According to ML-r2SCAN meta-GGA, a dilute Cu solute in Ni has an impurity solution energy relative to its pure element of 0.18 eV.

According to ML-r2SCAN meta-GGA, Mn3TaC4 (Pm-3m) has a bulk resistivity at room temperature of 34.7 μΩ·cm.

At the ML-r2SCAN meta-GGA level, the (10-12) surface plane of Mg3In4N6 (P-3m1) shows an E_surf of 1.10 J/m2.

At the ML-HSE06 hybrid DFT level, Rb2Mg2BMoF12 (Fdd2) shows a predicted band gap of 4.38 eV.